Surrogate-model predictions

With ML-estimated DFT-HSE06, we obtain for the Ti_Si–Nb_Si complex in sinoite (Si2N2O) a pairing energy for Fermi level in the middle of the gap (positive = bound) of 0.36 eV.
Calculations on the Si_Al–Nb_Al complex in wurtzite AlN in P63mc with ML-predicted DFT-HSE06 yield a pairing energy for Nb_Al⁻² + Si_Al⁺¹ -> (Nb_Al-Si_Al)⁻¹ (positive = bound) of 1.37 eV.
Calculations on C on Te's site next to La on Zn's site in ZnTe in F-43m with ML-estimated DFT-HSE06 yield a pairing energy for neutral defects (positive = bound) of 2.72 eV.
Calculations on the Co_i–Lu_Hf complex in monoclinic HfO2 in P21/c with ML-predicted DFT-HSE06 yield a pairing energy for neutral defects (positive = bound) of 4.03 eV.
Calculations on the Ca_Si–Ca_Si complex in alpha-quartz SiO2 in P3221 with ML-DFT-HSE06 yield a pairing energy for Fermi level in the middle of the gap (positive = bound) of -0.29 eV.
With ML-estimated DFT-HSE06, we obtain for the Ti_Be–Hf_Be complex in wurtzite BeO in P63mc a pairing energy for neutral defects (positive = bound) of 1.57 eV.
With estimated DFT-HSE06, we obtain for the F_i–La_Y complex in cubic Y2O3 in Ia-3 a pairing energy for Fermi level at the conduction band minimum (positive = bound) of 0.15 eV.
With ML-predicted DFT-HSE06, we obtain for Li on Ca's site next to Te on F's site in CaF2 in Fm-3m a pairing energy for Li_Ca⁰ + Te_F⁺⁴ -> (Li_Ca-Te_F)⁺⁴ (positive = bound) of 3.94 eV.
With ML-DFT-HSE06, we obtain for the V_As–Y_B complex in cubic BAs a pairing energy for Y_B⁰ + V_As⁰ -> (Y_B-V_As)⁰ (positive = bound) of 2.3 eV.
With ML-predicted DFT-HSE06, we obtain for the P_Hf–Ge_Zr complex in HfZrO4 in Pc (ordered alloy phase) a pairing energy for Fermi level at the host's own trapped hole's level (positive = bound) of 0.49 eV.
With ML-estimated DFT-HSE06, we obtain for the Be_i–Be_i complex in wurtzite GaN in P63mc a pairing energy for Be_i⁺² + Be_i⁺² + 2 e⁻ -> (Be_i-Be_i)⁺² (positive = bound) of -0.2 eV.
With estimated DFT-HSE06, we obtain for the N_O–B_Ga complex in monoclinic Ga2O3 a pairing energy for neutral defects (positive = bound) of 0.2 eV.
Calculations on Ge on C's site next to interstitial H in 3C-SiC in F-43m with ML-estimated DFT-HSE06 yield a pairing energy for Ge_C⁰ + H_i⁻¹ -> (Ge_C-H_i)⁻¹ (positive = bound) of 0.13 eV.
Calculations on the Zr_Sn–Zr_Sn complex in cassiterite (SnO2) with ML-DFT-HSE06 yield a pairing energy for Fermi level at the conduction band minimum (positive = bound) of 0.14 eV.
Calculations on the K_Ga–B_In complex in InGaZnO4 in P2/m (ordered alloy phase) with ML-predicted DFT-HSE06 yield a pairing energy for B_In⁺¹ + K_Ga⁺¹ -> (B_In-K_Ga)⁺² (positive = bound) of 1.41 eV.
Calculations on the Si_Al–Ag_Al complex in rhombohedral perovskite LaAlO3 with ML-estimated DFT-HSE06 yield a pairing energy for Ag_Al⁻¹ + Si_Al⁺¹ -> (Ag_Al-Si_Al)⁰ (positive = bound) of 0.4 eV.